an ML model of the study of adsorption in HSE06 (starting from r2SCAN+rVV10's structures) gives the (100) surface of NaAcTiO4 (space group P4/nmm) a ΔE_ads(CO) at the HSE06 level of -0.53 eV.
an ML model of the study of adsorption in HSE06 (starting from r2SCAN's structures) predicts that a (010) slab of YInMo₂O₈ (space group C2/c) has an E_ad of H using HSE06 of 0.29 eV.